Within ML-HSE06, ordered Mg0.75Zn0.25O [Pmmm, orthorhombic] is found to have an estimated band gap of 4.92 eV.
Rb2MgSnSe4 [I-42m, tetragonal] was studied in ML-HSE06, where its estimated band gap equals 2.96 eV.